MoIr2Al8 [Cm, no. 8] / ML-DFT-r2SCAN / ω_p: 2.6 eV
Zr4Ni35RuW [P2/m, no. 10] / ML-DFT-r2SCAN / ω_p: 2.5 eV
Th3AlC2 [P63/mmc, no. 194] / ML-DFT-r2SCAN / ω_p: 3.3 eV
Mn3RhSe6 [R3] / ML-DFT-r2SCAN / ω_p: 1.5 eV
La6Pd2N [P21/c] / ML-DFT-r2SCAN / ω_p: 1.7 eV
Sc3Ni8Mg [R3m, no. 160] / ML-DFT-r2SCAN / ω_p: 3.0 eV
Sr2HfNbO6 [Fm-3m] / ML-r2SCAN+rVV10, from the Fermi surface / mean plasma energy ħω_p: 3.5 eV
La6SbBi3S2 [C2/m, no. 12] / ML-r2SCAN+rVV10 / ω_p: 2.9 eV
Al2V2Zn2Ru5Rh5 [Fdd2, no. 43] / ML-DFT-r2SCAN / ω_p: 3.1 eV
Sr8CuAu2 [C2/m, no. 12] / ML-DFT-r2SCAN / ω_p: 2.2 eV
CaCo2Zr2N [I4/mmm] / ML-DFT-r2SCAN / ω_p: 2.5 eV
Nb4ZnC2As [P-6m2] / ML-DFT-r2SCAN / ω_p: 3.4 eV